At the ML-r2SCAN meta-GGA level, the amorphous SiO2/HfO2 interface modified by an oxide layer of 75 at.% Zr and 25 at.% Dy on a cation basis (remark: a learned potential made the glass; this method failed a lab check; the HfO2 is largely crystalline) shows a Vt shift of -0.156 V.
At the ML-r2SCAN meta-GGA level, amorphous SiO2/HfO2 with an oxide layer of W, at 3.6×10¹⁴ cations/cm² (remark: a learned potential made the glass; this method failed a lab check; the HfO2 is largely crystalline) shows a Vt shift of -0.222 V.
According to ML-r2SCAN meta-GGA, amorphous SiO2/HfO2 with an oxide layer of 75% Ta and 25% W (remark: a learned potential made the glass; this method failed a lab check; the HfO2 is largely crystalline) has a Vt shift of -0.226 V.
According to ML-r2SCAN meta-GGA, the amorphous SiO2/HfO2 interface modified by an oxide layer of 75 at.% Al and 25 at.% Pa on a cation basis (remark: a learned potential made the glass; this method failed a lab check; the HfO2 is largely crystalline) has a Vt shift of 0.114 V.
At the ML-r2SCAN meta-GGA level, amorphous SiO2/HfO2 with an oxide layer of 75% Ti and 25% Sm (remark: a learned potential made the glass; this method failed a lab check; the HfO2 is largely crystalline) shows a Vt shift of -0.159 V.
According to ML-r2SCAN meta-GGA, the amorphous SiO2/HfO2 interface modified by an oxide layer of 75 at.% La and 25 at.% B on a cation basis (remark: a learned potential made the glass; this method failed a lab check; the HfO2 is largely crystalline) has a Vt shift of -0.548 V.
According to ML-r2SCAN meta-GGA, the amorphous SiO2/HfO2 interface modified by an oxide layer of 75 at.% Ge and 25 at.% Li on a cation basis (remark: a learned potential made the glass; this method failed a lab check; the HfO2 is largely crystalline) has a Vt shift of -0.387 V.
At the ML-r2SCAN meta-GGA level, the amorphous SiO2/HfO2 interface modified by an oxide layer of 75 at.% Sr and 25 at.% Sm on a cation basis (remark: a learned potential made the glass; this method failed a lab check; the HfO2 is largely crystalline) shows a Vt shift of -1.026 V.
At the ML-r2SCAN meta-GGA level, the amorphous SiO2/HfO2 interface modified by an oxide layer of 75 at.% W and 25 at.% Ta on a cation basis (remark: a learned potential made the glass; this method failed a lab check; the HfO2 is largely crystalline) shows a Vt shift of -0.216 V.
According to ML-r2SCAN meta-GGA, the amorphous SiO2/HfO2 interface modified by an oxide layer of 75 at.% Ra and 25 at.% V on a cation basis (remark: a learned potential made the glass; this method failed a lab check; the HfO2 is largely crystalline) has a Vt shift of -1.015 V.
According to ML-r2SCAN meta-GGA, the amorphous SiO2/HfO2 interface modified by an oxide layer of 75 at.% Be and 25 at.% C on a cation basis (remark: a learned potential made the glass; this method failed a lab check; the HfO2 is largely crystalline) has a Vt shift of 0.060 V.
According to ML-r2SCAN meta-GGA, the amorphous SiO2/HfO2 interface modified by an oxide layer of 75 at.% Yb and 25 at.% Mg on a cation basis (remark: a learned potential made the glass; this method failed a lab check; the HfO2 is largely crystalline) has a Vt shift of -0.289 V.